ML-r²SCAN gives Ca18Y3In8Ag7 (Immm) a predicted band gap Eg of 0.00 eV.